- CaBe$_2$As$_2$ (space group P$\bar{3}$m1): ML-r²SCAN ε$_∞$ (r2SCAN) 9.2